Machine-learning estimates, not calculations

{"formula": "4H-carborundum", "case": "Te replacing C adjacent to vanadium replacing Si", "xc": "estimated HSE06 hybrid DFT", "remark": "shallow levels aren't counted", "donor ionization energy (0/+) [eV]": 0.42}